Estimated by a model fitted to DFT

Formula & Theory & Remark & Result \\
\hline
CsCl-type NdZn(100) on a tetragonal Ba$_{3}$SiO$_{5}$(001) substrate & ML-r2SCAN+rVV10 & this method failed a lab check: work of separation & work of interfacial separation 1.15 J/m² \\
rhombohedral NiS(10$\bar{1}$1) on a WC-type MoP(0001) substrate & ML-r2SCAN+rVV10 & - & work of interfacial separation 3.66 J/m² \\
hexagonal MoC(10$\bar{1}$0) on an orthorhombic Te$_{2}$SO$_{7}$(010) substrate & ML-r2SCAN+rVV10 & this method failed a lab check: work of separation & work of interfacial separation 0.44 J/m² \\
orthorhombic HfSi(110) on a fcc Cu(100) substrate & ML-r2SCAN+rVV10 & - & work of interfacial separation 2.98 J/m² \\
hexagonal Al$_{5}$C$_{3}$N(0001) on an orthorhombic BaMgF$_{4}$(010) substrate & ML-r2SCAN+rVV10 & - & work of interfacial separation 0.6 J/m² \\
tetragonal Cu$_{2}$HgSiTe$_{4}$(001) on a cubic SrS(100) substrate & ML-r2SCAN+rVV10 & - & work of interfacial separation 0.64 J/m² \\
fcc Rh(110) on an α2-Ti$_{3}$Al(0001) substrate & ML-r2SCAN+rVV10 & - & work of interfacial separation 5.74 J/m² \\
trigonal TiSe$_{2}$(0001) on a rhombohedral Sb(0001) substrate & ML-r2SCAN+rVV10 & - & work of interfacial separation 0.36 J/m² \\
rock-salt NdTe(100) on a tetragonal Mo$_{5}$Si$_{3}$(110) substrate & ML-r2SCAN+rVV10 & - & work of interfacial separation 1.93 J/m² \\
orthorhombic Cu$_{2}$SnTe$_{3}$(121) on an orthorhombic IrGe(011) substrate & ML-r2SCAN+rVV10 & - & work of interfacial separation 1.57 J/m² \\
tetragonal CuAlSe$_{2}$(101) on a tetragonal ZnGeP$_{2}$(101) substrate & ML-r2SCAN+rVV10 & - & work of interfacial separation 1.37 J/m² \\
orthorhombic PtSi(011) on a rhombohedral RbSmS$_{2}$(11$\bar{2}$0) substrate & ML-r2SCAN+rVV10 & this method failed a lab check: work of separation & work of interfacial separation 1.11 J/m² \\
P6/mmm YbSi2(10-11) on C2/m TaTe2(20-1) & ML-r2SCAN+rVV10 & - & work of interfacial separation 0.7 J/m² \\
Zr(0001) on C49-structured HfSi$_{2}$(101) & ML-r2SCAN+rVV10 & this method has passed no lab check, and failed one on pairs that react & work of separation (WoS) 3.46 J/m² \\
cubic CsPbF$_{3}$(110) on a tetragonal CuInSe$_{2}$(110) substrate & ML-r2SCAN+rVV10 & - & work of interfacial separation 0.56 J/m² \\
hexagonal Tm(10$\bar{1}$0) on a L12 NbIr$_{3}$(100) substrate & ML-r2SCAN+rVV10 & - & work of interfacial separation 4.96 J/m² \\
Be(0001) on LaOCl(001) (matlockite structure) & ML-r2SCAN+rVV10 & this method failed a lab check: a work of adhesion's change between two substrates & work of separation (WoS) 0.29 J/m² \\
orthorhombic BeSiN$_{2}$(100) on a palmierite-type Ba$_{3}$P$_{2}$O$_{8}$(0001) substrate & ML-r2SCAN+rVV10 & - & work of interfacial separation 1.54 J/m² \\
rhombohedral HgIn(10$\bar{1}$4) on a tetragonal ScVO$_{4}$(110) substrate & ML-r2SCAN+rVV10 & this method failed a lab check: work of separation & work of interfacial separation 0.53 J/m² \\
cubic AlP(100) on a cubic Ba$_{2}$MgWO$_{6}$(100) substrate & ML-r2SCAN+rVV10 & - & work of interfacial separation 1.92 J/m² \\
rhombohedral Ba$_{2}$NF(10$\bar{1}$4) on a tetragonal CuGaSe$_{2}$(110) substrate & ML-r2SCAN+rVV10 & - & work of interfacial separation 0.77 J/m² \\
antifluorite Rh$_{2}$P(111) on an anti-ThCr2Si2-type Gd$_{2}$BiO$_{2}$(101) substrate & ML-r2SCAN+rVV10 & - & work of interfacial separation 1.61 J/m² \\
tetragonal Ta$_{2}$Si(211) on a cubic Ba$_{3}$SnO(111) substrate & ML-r2SCAN+rVV10 & - & work of interfacial separation 1.99 J/m² \\
orthorhombic Co$_{2}$Si(100) on a hexagonal AuSn(10$\bar{1}$0) substrate & ML-r2SCAN+rVV10 & - & work of interfacial separation 2.73 J/m² \\